Learned estimates of DFT results (not calculations).

Ca$_3$Pd (Cmcm) | ML-r²SCAN | ρλ product along the best axis 23.8 ×10⁻¹⁶ Ω m²
BiGa$_2$Mg$_5$ (I4/mcm) | ML-r²SCAN | ρλ product along the best axis 18.4 ×10⁻¹⁶ Ω m²
Au$_2$ClCoZn (Cmmm) | ML-r²SCAN | ρλ product along the best axis 22.7 ×10⁻¹⁶ Ω m²
AuTaTi (P4/nmm) | ML-r²SCAN | ρλ product along the best axis 8.8 ×10⁻¹⁶ Ω m²
O$_3$RhTa (Cmmm) | ML-r²SCAN | ρλ product along the best axis 13.8 ×10⁻¹⁶ Ω m²
La3Rh2Ga7 (Cmmm) | ML-r²SCAN | ρλ product along the best axis 15.0 ×10⁻¹⁶ Ω m²
In$_2$MnZr$_6$ (P-62m) | ML-r²SCAN | ρλ product along the best axis 12.0 ×10⁻¹⁶ Ω m²
CoCu$_4$Ni$_2$Pd (R-3m) | ML-r²SCAN | ρλ product along the best axis 8.6 ×10⁻¹⁶ Ω m²
HfPd$_3$Sc$_2$ (Cmmm) | ML-r²SCAN | ρλ product along the best axis 8.2 ×10⁻¹⁶ Ω m²
Cu$_5$Pd$_2$Sr (Immm) | ML-r²SCAN | ρλ product along the best axis 12.5 ×10⁻¹⁶ Ω m²
P$_7$Rh$_{12}$V$_2$ (P-6) | ML-r²SCAN | ρλ product along the best axis 30.4 ×10⁻¹⁶ Ω m²
Pt$_3$Sc$_2$Y (P4/mmm) | ML-r²SCAN | ρλ product along the best axis 8.4 ×10⁻¹⁶ Ω m²